Neural-network predictions for known or invented materials (not calculations)

We ran ML-r2SCAN on a neutral Zn vacancy in Ni5Cu2Zn6 (I-43m) (Zn-rich) and found that its defect formation energy is 1.48 eV. When a neutral N vacancy in Ti3Sc6Hf9Y2C16N4 (R-3m, no. 166) (N-rich) is calculated with ML-r2SCAN, the defect formation energy is 3.48 eV. When a neutral As vacancy in PtLiAsS2 (P2_1, no. 4) (As-rich) is calculated with ML-r²SCAN+rVV10, the defect formation energy is 2.52 eV. We ran ML-r2SCAN on a neutral Rb vacancy in Au6TlRb3Se5 (P31m, no. 157) (Rb-rich) and found that its defect formation energy is 3.85 eV. We ran ML-r2SCAN on a neutral O vacancy in Ba2PdIrO6 (Fm-3m) (O-rich) and found that its defect formation energy is 2.33 eV. We ran ML-r²SCAN+rVV10 on a neutral In vacancy in YInS3 (P21/m) (In-rich) and found that its defect formation energy is 4.19 eV. When a neutral O vacancy in BiLi7O2 (I4_1md, no. 109) (O-rich) is calculated with ML-r²SCAN+rVV10, the defect formation energy is 6.60 eV. When a neutral O vacancy in Mg3Sn2O7 (Pc) (O-rich) is calculated with ML-r2SCAN, the defect formation energy is 4.54 eV. We ran ML-r²SCAN+rVV10 on a neutral S vacancy in InAlS3 (Pnma) (S-rich) and found that its defect formation energy is 2.75 eV. When a neutral Zn vacancy in Cd3ZnSe4 (P-43m) (Zn-rich) is calculated with ML-r2SCAN, the defect formation energy is 3.87 eV. When a neutral Ru vacancy in Te3Pd13RuPt4 (P4_2/nnm, no. 134) (Ru-rich) is calculated with ML-r2SCAN, the defect formation energy is 0.12 eV. We ran ML-r2SCAN on a neutral Se vacancy in ZnHgSe2 (Ibam, no. 72) (Se-rich) and found that its defect formation energy is 1.62 eV. We ran ML-r²SCAN+rVV10 on a neutral Zn vacancy in Cd2ZnMg2Sb2S8 (P6_3/m, no. 176) (Zn-rich) and found that its defect formation energy is 3.50 eV. When a neutral S vacancy in Ga2Zn2Al2Zr3S11 (P-1, no. 2) (S-rich) is calculated with ML-r2SCAN, the defect formation energy is 3.49 eV. We ran ML-r2SCAN on a neutral Te vacancy in KAuTe2 (P4/mbm) (Te-rich) and found that its defect formation energy is 1.54 eV. We ran ML-r²SCAN+rVV10 on a neutral S vacancy in LaCa4AsS4 (I4/m, no. 87) (S-rich) and found that its defect formation energy is 5.19 eV. When a neutral Sc vacancy in ScCu4Sn (F-43m) (Sc-rich) is calculated with ML-r2SCAN, the defect formation energy is 0.89 eV. When a neutral Nb vacancy in Al2PdNb (P-62c, no. 190) (Nb-rich) is calculated with ML-r2SCAN, the defect formation energy is 2.07 eV. We ran ML-r²SCAN+rVV10 on a neutral Sr vacancy in Ga2Sr3P4 (Pnnm, no. 58) (Sr-rich) and found that its defect formation energy is 4.63 eV. When a neutral Se vacancy in LaZnAsSe (C2/m) (Se-rich) is calculated with ML-r²SCAN+rVV10, the defect formation energy is 4.10 eV. When a neutral Pt vacancy in MnPtCu (Pmm2) (Pt-rich) is calculated with ML-r2SCAN, the defect formation energy is 2.15 eV. We ran ML-r2SCAN on a neutral Al vacancy in Ir3Fe9GaAl3Ta8 (P6_3/mmc, no. 194) (Al-rich) and found that its defect formation energy is 3.09 eV. We ran ML-r2SCAN on a neutral As vacancy in Ti6AlAs4 (Cmcm, no. 63) (As-rich) and found that its defect formation energy is 3.62 eV. When a neutral O vacancy in Ba5HgO6 (C2/m, no. 12) (O-rich) is calculated with ML-r2SCAN, the defect formation energy is 2.86 eV. When a neutral K vacancy in KRhO2 (R-3m) (K-rich) is calculated with ML-r2SCAN, the defect formation energy is 1.99 eV. We ran ML-r2SCAN on a neutral Br vacancy in Cs4OBr2 (I4/mmm, no. 139) (Br-rich) and found that its defect formation energy is 4.10 eV. When a neutral O vacancy in Na2Cd(SO4)2·4H2O (P21/c) (O-rich) is calculated with ML-r2SCAN, the defect formation energy is 2.64 eV. We ran ML-r²SCAN+rVV10 on a neutral Br vacancy in AuTh4Br3 (R-3m, no. 166) (Br-rich) and found that its defect formation energy is 3.29 eV. We ran ML-r²SCAN+U on a neutral Ir vacancy in Ir8Sr8O23 (I4mm, no. 107) (Ir-rich) and found that its defect formation energy is 0.26 eV. When a neutral As vacancy in GaSrAs (P4/nmm, no. 129) (As-rich) is calculated with ML-r2SCAN, the defect formation energy is 2.11 eV. When a neutral O vacancy in ZnCuSiO4 (R-3) (O-rich) is calculated with ML-r²SCAN+U, the defect formation energy is 4.51 eV. We ran ML-r2SCAN on a neutral S vacancy in Sc2Se2S (Immm, no. 71) (S-rich) and found that its defect formation energy is 4.34 eV.